The following values are all machine-learning estimates of the named functional's results, rather than calculations or measurements. Some random noise has been added.

In the ML-HSE06 description of the 1NN complex of interstitial S with Co on the Y sublattice in bixbyite Y2O3, the neutral-pair binding energy is about 1.9 eV.
Our ML-HSE06 estimate of the pair binding energy for one Fe atom in place of a host Ge atom and the Zn_Ge substitutional defect side by side in SiGe, ordered as zinc blende (the real alloy is random) (remark: all defects neutral) is about 0.54 eV.
For Al on SiGe(001) with Zn at an interstitial site at the interface (remark: an idealized interface), ML-r2SCAN gives the segregation energy (final minus initial energy as the dopant leaves the semiconductor interior for the best interface site) as -2.0 eV.
Turning to the nearest-neighbour configuration of substitutional Co on the Ce site and a vacancy on the O sublattice in CeO2, the ML-HSE06 pair binding strength (energy by which the neutral pair lies below its separate neutral constituents) amounts to 1.32 eV.
The table lists the ML-HSE06 defect-pair binding energy for a pair of adjacent defects in bixbyite Y2O3 comprising an empty O lattice site and Cd on the Y sublattice (remark: all defects neutral) as about 4.6 eV.
[ML-HSE06] The pair stabilization energy (energy saved by combining two neutral defects into a neutral complex) for F at an interstitial site directly beside the Hf interstitial in quartz-type GeO2 is 4.16 eV.
[ML-r2SCAN] The best-site segregation energy for the Al-on-Si substitution at an interface site in the TiIr (relaxed from COD 1523519)/Si(001) stack (remark: an idealized interface) is -0.8 eV.
The ML-r2SCAN+rVV10 relaxed film-substrate work of separation for Co(0001) on rock salt-type TiC(110) with 12.3 atoms/nm² of S between them (remark: this method has passed no lab check, and failed one on pairs that react) is 1.5 J/m2.
The ML-r2SCAN number for the work of separation of the Sr(111)/W2B(101) (CuAl2 structure) interface with Al impurities at 2.5e14 cm⁻² (remark: not checked against measurements) is 1.73 J/m2.
For Zn at a site normally held by Ge and a vacancy left by a missing Ge atom in adjacent positions in the SiGe lattice (remark: all defects neutral), the ML-HSE06 pair binding energy is about 1.4 eV.
What does ML-r2SCAN give for the segregation energy (minimum dopant energy over interface sites minus its energy within the semiconductor) of an interface between V3Ge (relaxed from COD 1538974) and Ge(110) containing Ga occupying one Ge site (remark: an idealized interface)? -0.3 eV.
Result for an interface between Hf5Ge3 (Mn5Si3 type) and SiGe(110) containing a single Cl interstitial (remark: an idealized interface), ML-r2SCAN level, dopant segregation energy (positive if the dopant prefers the semiconductor interior to every interface site): -2.6 eV.
When the Nb interstitial at the Nb3Ge/Si(111) interface (remark: an idealized interface) is treated with ML-r2SCAN, the segregation energy (energy change on moving the dopant from inside the semiconductor to its most stable interface site) is -3.0 eV.
The entry for rock salt-type TiN(001) coated with Pd(001), with 8.4 atoms of S per square nanometre at the boundary (remark: this method has passed no lab check, and failed one on pairs that react) records the ML-r2SCAN+rVV10 relaxed separation work as 1.30 J/m2.
Property: segregation energy; system: an interface between Zr2Cu and Si(111) containing an interstitial F atom (remark: an idealized interface); ML-r2SCAN value: -2.04 eV.
The ML-r2SCAN prediction for the segregation energy (minimum dopant energy over interface sites minus its energy within the semiconductor) of the amorphous Al0.6Si0.4O1.7/Si(001) interface with the Cl interstitial (remark: an idealized interface; a learned potential made the glass) is about -1.7 eV.
Checked the ML-r2SCAN interface segregation energy (referenced to the dopant inside the semiconductor, negative if the best interface site attracts it) for one Sb atom in place of a host Ge atom at the plane of contact between ErSi (CrB type) and Ge(001) (remark: an idealized interface) and got -1.40 eV.
The dopant segregation energy (best interface site relative to the semiconductor interior, negative if the interface is preferred) that ML-r2SCAN assigns to Sb on the Si sublattice at the boundary between Si(111) and a film of CoSi2 (remark: an idealized interface) is -0.8 eV.
